Crystal	Space group	Method	Plasma frequency [eV]
shandite-type Pb2Pd3Se2	-	ML-r2SCAN	2.64
Cd3Sr2	No. 63	ML-r2SCAN	3.85
LaRuInH2	P63/mmc	ML-r2SCAN	3.49
Zn3Pd2Ca	No. 191	ML-r2SCAN	6.06
Ti4C2OTe	No. 166	ML-r2SCAN	3.34
Al2Ir2AuFeV2	No. 115	ML-r2SCAN	2.96
Mg7SrK3Si8B	No. 164	ML-r2SCAN	2.40
La3In3Co10Sn3	Cmcm	ML-r2SCAN	1.98